Estimates, from a fitted model

For each compound: ML-estimated volume per atom [Å³]; ML-estimated formation enthalpy [eV per atom]
YbSi2Ni2 (I4/mmm) = 14.8 -0.74
Tl6V2Ni3P2O16 = 14.8 -1.74
Cd2AsBr2 = 28 -0.69
barium holmium tantalate (Ba2HoTaO6) = 15.0 -3.51
Sr3PCl3 = 30 -2.33
Zn(NH3)GeO3 = 11.1 -1.21
YbMoH9C3BrO (P2_1/c) = 11.1 -0.55
KGaV2O7 = 14.3 -2.34
Al2SnF6O = 12.8 -3.31
MoPAg3 = 16.4 -0.04
SmSn2Ag2 = 23 -0.42
MgB2F8 = 12.1 -3.32
Zn3GeO5 = 12.7 -1.90
LaSb0.9As0.1Te (P4/nmm) = 30 -1.41
Rb2AlAs2O8 = 16.4 -2.18
TaRh2 = 14.9 -0.55
HfC2Mo2O8F2 = 14.5 -2.16
K3Ge4Rh = 28 -0.32
SiPbCu2 = 17.1 0.02
La2CuSbSe5 = 25 -1.37
Rb23Tb16B4 = 54 0.05
Mg4Rh7As5.1Ge0.9 = 15.6 -0.66
As3Cu2K5Se9 = 29 -0.71
Bi3As2C15O15 = 16.9 -0.59
Hf1.0296Mn1.06P0.9S0.0104 = 14.6 -0.97
CeSb3O6 = 16.9 -2.10
In2Te2WO10 = 13.4 -1.65
TaRhSn = 19.2 -0.51
Ag2As (P4/nmm) = 18.4 0.04
YbNi3B2 = 10.9 -0.48
H8AgCl2NF3 (P2_1/c) = 11.5 -1.00
GeSb2 = 27 -0.03